Within ML-r²SCAN with HSE06 band edges, a CuSe2/Cd2SeTe (001) Schottky junction (remark: this method failed a lab check) is found to have a ΦBn of 0.44 eV.
amorphous Co53Al47 oxide was studied in ML-r²SCAN+rVV10 (remark: a learned potential made the glass), where its energy of formation equals -2.48 eV/atom.
Within ML-DFT (r2SCAN), AgCuSr6Ba6Sb4(1 1 0) surface in I4mm, No. 107 is found to have a surface formation energy of 0.44 J/m².
Y16Ag3Ir3Pt8 in R-3m was studied in ML-DFT (r2SCAN), where its modulus of rigidity equals 35.8 GPa.
Within ML-hybrid DFT (HSE06), Pa2V2LiBiO12 in P1, No. 1 is found to have a predicted band gap Eg of 3.95 eV.
CoAl (110) in contact with C40-type NbSi2 (11−21) was studied in ML-r²SCAN+rVV10 (remark: this method failed a lab check), where its work of separation equals 3.61 J/m².
Within an ML model of the study of a defect (r²SCAN, against HSE06's band edges), Cr on S's site in Dy3InS6 in Pnnm (remark: further charges may be stable) is found to have an E_f(defect) at EF = (EV + EC)/2 for the most favorable chemical potentials of 2.14 eV.
Within ML-DFT (r2SCAN), ZnTi2(1 0 3) surface in I4/mmm, No. 139 is found to have a WF of 4.39 eV.
V_Te in TiCu4Te4 in P-43m, No. 215 was studied in ML-r²SCAN with HSE06 band edges (remark: further charges may be stable), where its acceptor ionization energy (0/1-) equals 1.13 eV.
Within ML-r²SCAN+rVV10, Au (001) in contact with A-type sesquioxide-type La2O3 (0001) (remark: this method failed a lab check) is found to have a work of separation of 0.84 J/m².
Within ML-DFT (r2SCAN), Ru2Si3 in Pbcn is found to have a heat of formation of -0.61 eV/atom.
Within ML-DFT (r2SCAN), TlCs2F3 in Cmcm, No. 63 is found to have an effective mass of electrons of 0.67 m_e.